# Learned estimates of DFT results for materials that may not exist (not first-principles results)

When Ca(110) on a Ni₅Ge₃(100) substrate is calculated with ML-r2SCAN+rVV10, the contact potential is -1.83 eV. We ran ML-r2SCAN+rVV10 on LiGa(110) on a TbTe(100) substrate and found that its contact potential is 0.82 eV. We ran ML-r2SCAN+rVV10 on Nb₃Sn(100) on an Au(111) substrate and found that its contact potential is -1.51 eV. We ran ML-r2SCAN+rVV10 on Pm-3m PrHg(110) on Im-3m Ti(110) and found that its contact potential is -0.79 eV. We ran ML-r2SCAN+rVV10 on δ-NbN(100) on a Cu₃Al(100) substrate and found that its contact potential is -1.81 eV. We ran ML-r2SCAN+rVV10 on TaGe₂(101̄0) on a Th(100) substrate, lattice match 4 and found that its contact potential is 0.64 eV. When P21/m MoTe2(001) on P4/mbm Hf3Ge2(100) is calculated with ML-r2SCAN+rVV10, the contact potential is 1.28 eV. We ran ML-r2SCAN+rVV10 on TiC(100) on a CoSn₂(101) substrate and found that its contact potential is 0.13 eV.